Surrogate-model predictions for known or invented materials (not calculations):

[ML-r2SCAN] Hg₇CdLi₈Na₈O₁₆ (P2₁): hole mass = 6 m_e
[ML-r2SCAN] CaSrRb₂F₆ (P2₁/c): hole mass = 18 m_e
[ML-r2SCAN] Nb₄YGdCa₂O₁₄ (P-1): hole mass = 5 m_e
[ML-r2SCAN] Al9Sb8N (P1): hole mass = 0.4 m_e
[ML-r2SCAN+rVV10] C₆H₆Cl₃N (P2₁/m): hole mass = 5 m_e
[ML-r2SCAN] MnSrO₂ (Cmc2₁): hole mass = 7 m_e
[ML-r2SCAN] Ti₃Bi₂O₉ (P6₃/m): hole mass = 1.9 m_e
[ML-r2SCAN] NaNbO3 (Pm-3m): hole mass = 1.8 m_e